Machine-learning estimates, not calculations

Within ML-estimated r2SCAN+rVV10, P-3m1 Sm2O2Se(01-11) grown on R-3m RbLuSe2(10-11) is found to have a work of separation (WoS) of 0.56 J/m².
Pm-3m SrMg(100) on P213 PtAl(110) was studied in ML-estimated r2SCAN+rVV10, where its work of separation (WoS) equals 2.98 J/m².
Within ML-estimated r2SCAN+rVV10, Pm-3m CuAu3(111) grown on Cmcm TaB(010) is found to have a work of separation (WoS) of 3.8 J/m².
P-3m1 Ac2O3(01-11) on Fm-3m HfO2(111) was studied in ML-estimated r2SCAN+rVV10, where its work of separation (WoS) equals 1.38 J/m².
Within ML-estimated r2SCAN+rVV10, Fm-3m LaMg3(111) on F-43m Li2AgSb(110) (remark: this method failed a lab check: work of separation) is found to have a work of separation (WoS) of 1.4 J/m².
R-3m NaLuS2(0001) grown on C2/c Nb2O5(001) was studied in ML-estimated r2SCAN+rVV10, where its work of separation (WoS) equals 0.37 J/m².
Immm Ti3B4(001) grown on R-3m CuInO2(11-20) was studied in ML-estimated r2SCAN+rVV10 (remark: this method failed a lab check: work of separation), where its work of separation (WoS) equals 2.73 J/m².
Pm-3m Pd3Sn(110) grown on Fd-3m Lu2Ti2O7(110) was studied in ML-estimated r2SCAN+rVV10 (remark: this method failed a lab check: work of separation), where its work of separation (WoS) equals 1.02 J/m².
P63/mmc Ta3AlC2(0001) grown on R-3 CaSnO3(0001) was studied in ML-estimated r2SCAN+rVV10 (remark: this method failed a lab check: work of separation), where its work of separation (WoS) equals 2.23 J/m².
Within ML-estimated r2SCAN+rVV10, R-3m Sb2Te3(0001) grown on Pnma BaCu2Se2(100) is found to have a work of separation (WoS) of 0.57 J/m².
Within ML-estimated r2SCAN+rVV10, R-3c Al2O3(01-12) grown on Pa-3 MgTe2(100) is found to have a work of separation (WoS) of 0.77 J/m².
R-3c Zr3O(10-11) on P6/mmm SrPd5(10-10) was studied in ML-estimated r2SCAN+rVV10, where its work of separation (WoS) equals 4.81 J/m².